Estimated by a model fitted to DFT

Compound, Method, Work per unit area to separate the interface into two free surfaces [J/m^2]
Zr₅Si₃(101̄0) covered by Ti₃B₄(001), estimated r2SCAN+rVV10, 3.36